the Ti2O(0001)/InAs(111)A interface was studied in ML-r²SCAN+rVV10 with HSE06 band edges (remark: this method failed a lab check), where its electron barrier equals -0.22 eV.
Within ML-r²SCAN+rVV10 with HSE06 band edges, the HgIn(11-20)/CrN(100) interface (remark: this method failed a lab check) is found to have an electron barrier of 0.49 eV.
Within ML-r²SCAN+rVV10 with HSE06 band edges, Fm-3m Co2FeAl(100) on I4/mcm CsN3(110) (remark: this method failed a lab check) is found to have an electron barrier of 2.68 eV.
the ScGe2(010)/orthorhombic perovskite BaTiO3(100) interface was studied in ML-r²SCAN+rVV10 with HSE06 band edges (remark: this method failed a lab check), where its electron barrier equals 0.22 eV.